Estimates, from a fitted model

Columns: ML-estimated electrical resistivity ρ [μΩ cm]; ML-estimated mean atomic volume [Å³ per atom]; ML-estimated thermal conductivity [W/(cm K)]; ML-estimated enthalpy of formation [eV atom⁻¹]; ML-estimated θ_D [K]
Ca4Hf3Pt4 44.3 22.5 0.136 -0.85 200
Mn2Sm3C6 228 13.57 0.0473 -0.38 400
Ce0.7Nd0.3Si2Ru3 103 15.81 0.059 -0.75 380
Ta0.3Mo0.7 7.2 16.26 1.12 -0.13 380
Sm2GeRh2 71 20.3 0.119 -0.88 240
PbGd2Mg 113 28.0 0.058 -0.52 180
Sr3Sn13Pt4 52 24.5 0.153 -0.58 200
AlBa3Te2 128 39.4 0.0205 -1.36 170
In3W2 103 19.72 0.067 0.18 250
SrTi0.01V0.99B3 (#221) 92 12.16 0.134 -0.51 650
Lu3C2 79 18.44 0.105 -0.61 280
Y6Ti 96 30.6 0.072 -0.06 240
NiVGe 206 12.97 0.054 -0.38 420
Al2C2Ce 49.8 13.92 0.203 -0.52 560
Ca3Sc (#221) 19.2 38.1 0.408 0.03 240
FeNiSrAs2 96 18.97 0.093 -0.65 240